Within ML-r2SCAN+rVV10 with HSE06 band edges, monolayer MoSSe (S side down) on Ru(11-20) (remark: this method failed a lab check) is found to have an electron barrier of 0.85 eV.